Predictions of a model fitted to DFT for possibly hypothetical materials.

## (111̄) Sc₄Te₃S₄ surface in C2/m
ML-DFT (r2SCAN) results
ionization energy: 5.61 eV

## iridium(111) bonded to WC-terminated ζ-Fe2N-structured ditungsten carbide (110)
ML-r2SCAN+rVV10 results
remark: this method failed a lab check
work of separation: 4.91 J/m²

## (151) ScLa₅ surface in Cmmm
ML-RPBE results
adsorption energy of H by RPBE: -0.75 eV

## TlNaKAgF₆ in P1̄
ML-HSEsol results
estimated band gap: 2.43 eV

## CrMgC₂ in R3̄m
ML-DFT-PBEsol results
bulk modulus: 190 GPa

## a-Hf₀.₇Lu₀.₃O₁.₈₅ on gallium nitride
ML-r2SCAN with hybrid band edges results
remark: a learned potential made the glass; this method failed a lab check
electron barrier: 1.81 eV

## CuCo₂TlAl₂Si₃ in P2/m
ML-DFT-PBEsol results
estimated band gap: 0.00 eV

## C₁₇H₁₅IO in P1̄
ML-r2SCAN+rVV10 results
electron effective mass: 5.9 electron masses

## melt-quenched amorphous ZnO-GeO₂-Al₂O₃-WO₃ (molar ratio 65.3:21.1:5.3:8.4)
ML-r2SCAN+rVV10 results
remark: a learned potential made the glass
density: 5.29 g/cm³

## In in P6₃/mmc, dilute substitutional nitrogen
ML-r2SCAN+rVV10 results
heat of solution from its element: 2.11 eV

## PtTa₂Se₇ in C2/m
ML-hybrid DFT (HSE06) results
estimated band gap: 0.00 eV

## Mg₂PN₃ in Cmc2₁, substitutional antimony on the phosphorus site
an ML model of the study of a defect (r2SCAN, against HSE06's band edges, with one trapped carrier's self-interaction removed) results
remark: further charges may be stable
defect's formation energy in mid-gap, under the growth that favours it: 3.23 eV